According to ML-r2SCAN+rVV10, tetragonal Zn3P2(100)/tetragonal AgTcO4(001) (remark: this method failed a lab check) has a work of interfacial separation of 0.91 J/m2.